Surrogate-model predictions

Task: estimate the ML-predicted DFT-HSE06 result for the complex formed by a boron-for-zinc substitution and a gallium interstitial in Ga1 In1 O4 Zn1 in P2/m (an ordered alloy).
Answer: binding energy E_b for (B(Zn)–Ga(i))^+1 from B(Zn)^+1 + Ga(i)^+1 + e⁻ (positive if bound) 1.79 eV

Task: estimate the estimated DFT-HSE06 result for As on C's site next to In on C's site in 4H-SiC in P63mc.
Answer: binding energy E_b for (As(C)–In(C))^+3 from As(C)^+1 + In(C)^+2 (positive if bound) -0.56 eV

Task: estimate the ML-estimated DFT-HSE06 result for Ti(In)–F(i) in InP.
Answer: binding energy E_b for Fermi energy at the conduction band edge (positive if bound) 0.28 eV

Task: estimate the ML-predicted DFT-HSE06 result for Fe(Ga)–Hf(Ga) in GaN.
Answer: binding energy E_b for (Fe(Ga)–Hf(Ga))^+1 from Fe(Ga)^0 + Hf(Ga)^+1 (positive if bound) 0.09 eV

Q: What does ML-predicted DFT-HSE06 give for Li(Al)–W(Al) in alpha-Al2O3 in R-3c?
A: The binding energy E_b for Fermi energy at the valence band edge (positive if bound) is -0.38 eV.

Task: estimate the ML-DFT-HSE06 result for Pd on Si's site next to interstitial Si in diamond cubic Si in Fd-3m.
Answer: binding energy E_b for Fermi energy at the valence band edge (positive if bound) 1.39 eV

Q: What does ML-DFT-HSE06 give for O on N's site next to O on N's site in wurtzite AlN in P63mc?
A: The binding energy E_b for neutral defects (positive if bound) is 1.51 eV.

Q: What does ML-DFT-HSE06 give for S on O's site next to Sc on Si's site in α-quartz SiO2 in P3221?
A: The binding energy E_b for (S(O)–Sc(Si))^+1 from S(O)^+1 + Sc(Si)^0 (positive if bound) is 2.84 eV.

Task: estimate the estimated DFT-HSE06 result for B(Si)–Cl(O) in Si2N2O in Cmc21.
Answer: binding energy E_b for (B(Si)–Cl(O))^0 from B(Si)^-1 + Cl(O)^+1 (positive if bound) 2.2 eV

Q: What does ML-predicted DFT-HSE06 give for V(Hf)–Li(i) in o-HfO2 in Pca21?
A: The binding energy E_b for (V(Hf)–Li(i))^+1 from V(Hf)^0 + Li(i)^+1 (positive if bound) is 1.87 eV.

Task: estimate the ML-predicted DFT-HSE06 result for V(Zr)–V(Zr) in baddeleyite (ZrO2).
Answer: binding energy E_b for (V(Zr)–V(Zr))^-8 from V(Zr)^-4 + V(Zr)^-4 (positive if bound) -1.56 eV

Task: estimate the ML-predicted DFT-HSE06 result for N(O)–Ta(Sc) in cubic Sc2O3 in Ia-3.
Answer: binding energy E_b for (N(O)–Ta(Sc))^+1 from N(O)^-1 + Ta(Sc)^+2 (positive if bound) 1.31 eV

Q: What does ML-estimated DFT-HSE06 give for Ba on Zn's site next to N on O's site in wurtzite ZnO in P63mc?
A: The binding energy E_b for Fermi energy at mid-gap (positive if bound) is 0.15 eV.

Task: estimate the ML-DFT-HSE06 result for P(O)–P(O) in cubic Y2O3.
Answer: binding energy E_b for (P(O)–P(O))^+4 from P(O)^+1 + P(O)^+3 (positive if bound) 3.33 eV

Q: What does ML-DFT-HSE06 give for C on O's site next to Li on Hf's site in HfZrO4 in Pc (an ordered alloy)?
A: The binding energy E_b for (C(O)–Li(Hf))^-3 from C(O)^0 + Li(Hf)^-3 (positive if bound) is 0.57 eV.

Q: What does ML-DFT-HSE06 give for La(Ga)–Sr(Ga) in monoclinic Ga2O3?
A: The binding energy E_b for (La(Ga)–Sr(Ga))^0 from La(Ga)^0 + Sr(Ga)^0 (positive if bound) is 0.3 eV.

Q: What does ML-predicted DFT-HSE06 give for C(O)–In(Be) in alpha-BeO?
A: The binding energy E_b for neutral defects (positive if bound) is 5.7 eV.

Task: estimate the ML-DFT-HSE06 result for F(O)–S(O) in rhombohedral LaAlO3.
Answer: binding energy E_b for (F(O)–S(O))^+7 from F(O)^+1 + S(O)^+6 (positive if bound) -0.66 eV

Q: What does ML-DFT-HSE06 give for Cl(As)–Zn(Ga) in GaAs?
A: The binding energy E_b for Fermi energy at mid-gap (positive if bound) is 1.01 eV.

Task: estimate the estimated DFT-HSE06 result for P(C)–Ni(i) in cubic diamond (C).
Answer: binding energy E_b for (P(C)–Ni(i))^+1 from P(C)^+1 + Ni(i)^0 (positive if bound) 0.06 eV

Task: estimate the surrogate DFT-HSE06 result for Al(Mo)–Mg(Mo) in molybdenite (MoS2) in P63/mmc.
Answer: binding energy E_b for Fermi energy at the conduction band edge (positive if bound) -1.81 eV

Task: estimate the ML-estimated DFT-HSE06 result for Li on Sn's site next to Zr on Sn's site in rutile SnO2 in P42/mnm.
Answer: binding energy E_b for Fermi energy at the valence band edge (positive if bound) 0.69 eV

Q: What does ML-predicted DFT-HSE06 give for Ga on Ge's site next to interstitial Li in zinc-blende SiGe in F-43m (an ordered alloy)?
A: The binding energy E_b for (Ga(Ge)–Li(i))^0 from Ga(Ge)^-1 + Li(i)^+1 (positive if bound) is 0.47 eV.

Q: What does ML-DFT-HSE06 give for Lu(B)–Mn(i) in cubic BAs in F-43m?
A: The binding energy E_b for (Lu(B)–Mn(i))^0 from Lu(B)^0 + Mn(i)^0 (positive if bound) is 0.26 eV.

Task: estimate the surrogate DFT-HSE06 result for Cl(F)–F(i) in alpha-CaF2.
Answer: binding energy E_b for Fermi energy at mid-gap (positive if bound) 0.56 eV

Q: What does surrogate DFT-HSE06 give for Si(B)–Na(i) in c-BN?
A: The binding energy E_b for (Si(B)–Na(i))^-1 from Si(B)^-1 + Na(i)^0 (positive if bound) is 2.27 eV.

Q: What does surrogate DFT-HSE06 give for Zr(La)–Fe(i) in hexagonal La2O3 in P-3m1?
A: The binding energy E_b for (Zr(La)–Fe(i))^+4 from Zr(La)^+1 + Fe(i)^+3 (positive if bound) is 0.2 eV.

Task: estimate the ML-estimated DFT-HSE06 result for F(O)–Mn(Mg) in MgO.
Answer: binding energy E_b for (F(O)–Mn(Mg))^0 from F(O)^+1 + Mn(Mg)^-1 (positive if bound) 0.96 eV

Task: estimate the ML-predicted DFT-HSE06 result for W(Sn)–Cl(i) in tetragonal SnO.
Answer: binding energy E_b for (W(Sn)–Cl(i))^+1 from W(Sn)^+2 + Cl(i)^-1 (positive if bound) 0.86 eV

Task: estimate the ML-estimated DFT-HSE06 result for Sr(Zr)–V(Zr) in zircon-type ZrSiO4.
Answer: binding energy E_b for (Sr(Zr)–V(Zr))^-4 from Sr(Zr)^-2 + V(Zr)^-2 (positive if bound) -0.25 eV

Task: estimate the ML-predicted DFT-HSE06 result for C on Si's site next to Nb on Si's site in beta-Si3N4 in P63/m.
Answer: binding energy E_b for neutral defects (positive if bound) 0.99 eV